These calculated values have been blurred a little, so none is exact

approximate HSE06 predicts that Mg incorporated on the Hf sublattice adjacent to Sr incorporated on the Hf sublattice (MgHf–SrHf) in m-hafnia (remark: the host may rearrange around Mg_Hf–Sr_Hf(0); the host may rearrange around Sr_Hf(0)) has a binding energy (positive if they attract) (Mg_Hf(0) + Sr_Hf(0) → Mg_Hf–Sr_Hf(0)) of 1.12 eV.